Estimates, from a fitted model

For each compound: ML-estimated highest Γ-point phonon frequency [meV]; ML-estimated linear thermal expansion coefficient [×10⁻⁶ K⁻¹]
TeNCl 132 28.7
NaMnAlP₂O₈ 152 11.7
RbZn0.8Ca0.2H3 190 29.2
La4O4SeS2 62.7 11.9
LiBH₈O₇ (space group P1̄) 446 28.2
InV0.75Nb0.25O4 116 4.8
Ag₀.₈₅Au₀.₁₅ 20.8 17.8
BaSrPF 34.5 19.4
CaIr0.63Pt0.37O3 84.6 9.8
Ca2CsIO6 91.3 17.2
Ba2CaSi2O7 124 11.4
AgPSeO5 (space group Pbcm) 139 16.6
InTlTi₃S₈ 52.6 14.2
Cs0.75K0.25Sm2Br5 23.5 29.0
Eu₈Mg₃NiH₂₄ 174 18.3
Na2MnH9 249 29.5
Rb₃NbHOF₇ 172 29.4
CaPt₆ 29.1 8.2
NaVOF₄ 121 26.9
CaH2C0.5Mn0.5ClO3 356 17.8
CuSe₂F 40.5 18.0
Gd₄Sr₄Ta₂Cu₂O₁₇ 93.6 10.0
Li₄SnO₄ 86.2 16.1
CeBr 15.1 19.0
Ba₀.₈Hg₀.₂S₂ 54.4 15.4
SrY₀.₇₅La₀.₂₅GaO₄ 88.0 10.0
GdPPt 33.4 10.5
Sn₃PO₄H₃ (space group R3) 277 17.4
CuNiSe₂ 30.3 12.2
K₂Ta₂WO₉ 127 8.4
FeAuN 76.3 10.6
TeS₃ 50.0 27.1